Ca2(SO4)F2 (C2/c) by ML-DFT (r2SCAN) -> index of refraction (n) 1.583
La4Ru2Zn5 (P2/m) by ML-DFT (r2SCAN) -> reflectivity for light of wavelength 450 nm 56.0 %
Mn2Al2CrSO10 (Cmcm) by ML-r2SCAN+U and HSE06 -> total infrared intensity 14023 km/mol
Sc12V3O17 (Immm) by ML-DFT (r2SCAN) -> E-modulus 251 GPa
Zr5Sc6Al4Zn2Ag4 (Immm) by ML-DFT (r2SCAN) -> D(EF) with spin-orbit interaction 0.618 per eV per atom
Y3Rh5B2 (P4/mbm) by ML-DFT (r2SCAN) -> atomisation energy per atom 6.02 eV/atom
Nd2ZnO4 (P42/ncm) by ML-r2SCAN+U shifted to the HSE06 gap -> ordinary index no at 589 nm (E ⊥ c) 2.06
Ce2Mn4SnTe9As (R-3m) by ML-r2SCAN+rVV10 -> volume per atom 28.9 Å³/atom
Ba3Hf2ZrAs3P3 (Amm2) by ML-DFT (r2SCAN) -> Fermi velocity vF (rms) 4.29 ×10⁵ m/s
Ba3YRu2O9 (P-3m1) by ML-DFT (r2SCAN) -> electron spin polarisation at εF -99 %
Mn2WGa (Fm-3m) by ML-DFT (r2SCAN) -> spin polarization of the current 51 %
Ge8Te7SeO8 (R3) by ML-r2SCAN+rVV10 shifted to the HSE06 gap -> index of refraction at 589 nm 2.67
Ba8ZrGe7Ru16N8 (I-4m2) by ML-DFT (r2SCAN) -> largest principal value of ωp 2.97 eV
Y2Pd2In (Cmmm) by ML-DFT (r2SCAN) -> mean imaginary dielectric constant ε₂ due to interband transitions at wavelengths of 800 to 2500 nm 31.0
MgGaCrS4 (Imma), temp. 300 K by ML-DFT (r2SCAN) -> lattice thermal conductivity κL 7.1 W/(m K)
Ni4Zn3Si (I4/mmm) by ML-DFT (r2SCAN) -> stiffness coefficient c66 30.2 GPa
BiAsSSe2 (R3m) by ML-r2SCAN + SOC -> valence-band linear Rashba/Dresselhaus spin-splitting coefficient 0.7536 eV Å
melilite-type Sr2ZnGe2O7 by ML-DFT (r2SCAN) -> k²_max (thickness-shear mode) 0.4 %
SrRhAl4In2 (P4/mmm) by ML-DFT (r2SCAN) -> interband contribution to ε2 at 5 eV 5.86
LaYCu2Mo4O16 (Pbca) by ML-r2SCAN shifted to the HSE06 gap + SOC -> birefringence at 589 nm 0.179
LaAu2Al (Fm-3m) by ML-DFT (r2SCAN) -> stiffness coefficient c44 7.8 GPa
CoO(PO4) (Pnma) by ML-r2SCAN+U -> predicted V(dE_g/dV) 0.14 eV
Ba9Zr6Sb3N11 (Pm-3m) by ML-GW (G₀W₀@r2SCAN) -> predicted electronic band gap Eg with SOC included 0.99 eV
Pr3Si2Se8Br (P-1) by ML-DFT (r2SCAN) -> average LO phonon energy 19.6 meV
ZrNiAgAl (F-43m) by ML-DFT (r2SCAN) -> abs. cross section per particle volume (small sphere in water, 700–1350 nm) 6.57 μm²/μm³
CaCeTeS (P-3) by ML-DFT (r2SCAN) -> crystallographic density Dx 4.88 g cm⁻³
MgNi4O8 (R-3m) by ML-r2SCAN+U -> Debye characteristic temperature from the first moment of the phonon spectrum 849 K
Li2SiSe3 (P-1) by ML-hybrid DFT (HSE06) -> predicted electronic band gap Eg with SOC included 3.11 eV
Mg3BSb3 (P63/m) by ML-r2SCAN+rVV10 -> E-modulus 47.2 GPa
V2RhPd2Pt (Pmc21) by ML-DFT (r2SCAN) -> maximum atomic magnetic moment μ_max 1.30 μB
Ga5B2P7 (Ima2) by ML-DFT (r2SCAN) -> predicted rate of change of the minimum vertical gap with the natural logarithm of volume 1.10 eV
Tl2PdCl4 (P4/ncc) by ML-DFT (r2SCAN) -> vibrational free energy at 50 K 21.4 meV atom⁻¹